{"compound": "Bi3 Mg1", "space_group": "Cmcm", "method": "ML-r²SCAN", "reflectance trough wavelength [nm]": 472}
{"compound": "Co1 Mo2 P4 Ti1", "space_group": "C2/m", "method": "ML-r²SCAN", "reflectance trough wavelength [nm]": 508}